Surrogate-model predictions

cubic yttrium(III) oxide in Ia3̄, complex formed by a scandium substitutional on yttrium and a nitrogen substitutional on oxygen; ML-estimated HSE (remark: shallow levels aren't counted); E(2+/0) - E_VBM: 1.98 eV
HfZrO₄ (HZO) in Pc, complex formed by hydrogen in an interstitial position and a magnesium substitutional on hafnium, ordered alloy structure; surrogate HSE; E_b (Fermi level at the host's own trapped hole's level, > 0 is attractive): 0.37 eV
InGaZnO4 in P2/m, interstitial Na next to interstitial Na, an ordered alloy; surrogate HSE; E_b (neutral pair from neutral constituents, > 0 is attractive): -0.17 eV
monoclinic hafnium dioxide in P2₁/c, complex formed by a strontium substitutional on hafnium and an aluminum substitutional on hafnium; ML-predicted HSE (remark: shallow levels aren't counted); E(-/3-) - E_VBM: 1.98 eV
m-zirconium oxide, complex formed by a tungsten substitutional on zirconium and a tin substitutional on zirconium; estimated HSE (remark: shallow levels aren't counted); E_CBM - E(+/0): 1.64 eV
wurtzite gallium(III) nitride in P6₃mc, complex formed by sodium in an interstitial position and a tungsten substitutional on gallium; surrogate HSE (remark: shallow levels aren't counted); E(2+/+) - E_VBM: 2.36 eV
c-silicon, complex formed by chromium in an interstitial position and chromium in an interstitial position; ML-HSE; E_b ((Crᵢ-Crᵢ)[0] formed from Crᵢ[0] + Crᵢ[0], > 0 is attractive): 0.98 eV
4H-silicon carbide in P6₃mc, complex formed by a missing silicon atom and a molybdenum substitutional on carbon; estimated HSE; E_b ((Mo_C-v_Si)[-] formed from Mo_C[0] + v_Si[-], > 0 is attractive): 5.65 eV